However they are worded, all statements below give machine-learned estimates of the named method's results, not calculations or measurements. Some random noise has been added.

As for a film of NiAl(110) on Ta$_{2}$C(01$\bar{1}$1) with 13.6 atoms/nm² of C at the interface (remark: this method has passed no lab check, and failed one on pairs that react), the work of separation (relaxed, with the impurity staying on whichever surface gives the lower energy) with ML-r2SCAN+rVV10 comes out at about 2.86 J m-2.
The pairwise binding energy for an extra Cl atom on the monolayer and the Bi-on-S substitution side by side in 1L-WS$_{2}$ (remark: all defects neutral), according to ML-HSE06, is about 1.1 eV.
For the Ga–Li complex (Ga_Ce–Li_i) in ceria (CeO2), the binding energy (positive if they attract) (between neutral defects) expected from ML-HSE06 is 1.79 eV.
The ML-HSE06 data give the binding energy (positive if they attract) (between neutral defects) for Br on the Si site next to Zn on the Ge site in zinc-blende Si0.5Ge0.5 (ordered alloy) as 2.3 eV.
ML-HSE06 | the complex formed when Cl at an interstitial site joins the vacancy-dopant cluster Se2V in diamond cubic silicon (remark: all defects neutral) | stepwise interstitial binding energy | 3.69 eV
When Ni(001) bonded to N-terminated ε-TaN-type TaN(11$\bar{2}$1) with Zr at a dose of 1.9e14 cm^-2 in between (remark: this method has passed no lab check, and failed one on pairs that react) is treated with ML-r2SCAN+rVV10, the relaxed separation work (lower of the values for leaving the impurity on the film or on the substrate) is about 3.77 J m-2.
For an overlayer of Cu(001) on MgB$_{2}$(10$\bar{1}$1) with B at 1/2 monolayer coverage at the buried interface (remark: not checked against measurements), the work of separation after relaxation expected from ML-r2SCAN is 2.4 J m-2.
As for the Sb–Zn complex (SbHf–ZnSi) in hafnium silicate (I41/amd, No. 141), the binding energy Eb (neutral defects, positive if bound) with ML-HSE06 comes out at 6.0 eV.
Applied to the complex formed when one Mo atom in an interstitial position joins a complex of one vacancy and one Sn on adjoining lattice sites in diamond cubic Si (Fd-3m) (remark: all defects neutral), ML-HSE06 gives the incremental interstitial binding energy as about 2.3 eV.
Q: What is the ML-r2SCAN interface segregation energy (referenced to the dopant inside the semiconductor, negative if the best interface site attracts it) for one Ga atom in place of a host Si atom at the boundary between SiGe(001) and a film of YCu$_{2}$ (relaxed from COD 2310298) (remark: an idealized interface)? A: about -0.82 eV.
[ML-r2SCAN] The dopant segregation energy for an extra Pt atom between lattice sites at an interface site in the WGe$_{2}$/Si(111) stack (remark: an idealized interface) is -2.4 eV.
Note that the ML-r2SCAN+rVV10 separation energy per unit area (after relaxation, impurity kept on the side that minimizes the energy) for Nb(110) on LaOCl(001) with a sheet density of 8.9e14 Cl atoms per cm² trapped beneath the film (remark: this method failed a lab check: a work of adhesion's change between two substrates) is 0.6 J m-2.
What does ML-r2SCAN+rVV10 give for the relaxed work of separation (impurity left on the energetically preferred surface) of Y(0001) bonded to ε-TaN-type TaN(10$\bar{1}$1) with N impurities at 7.2e14 cm⁻² in between (remark: this method has passed no lab check, and failed one on pairs that react)? 2.03 J m-2.
With ML-HSE06, the complex binding energy for neutral defects (positive means attraction) for the S(i)–C(Si) complex in zinc-blende SiGe (ordered alloy phase) is 0.9 eV.
With the ML-r2SCAN+rVV10 functional, the work of separation after relaxation for the RuAl(110)-on-NaCl(110) interface carrying 3.7 B atoms per square nanometre (remark: this method failed a lab check: a work of adhesion's change between two substrates) works out to 0.7 J m-2.
The ML-HSE06 functional places the pair binding energy (neutral pair from neutral constituents, positive = bound) for a substitutional Ge impurity at the Zn site adjacent to a substitutional Ba impurity at the Zn site in zinc blende ZnSe (No. 216) at about 0.7 eV.
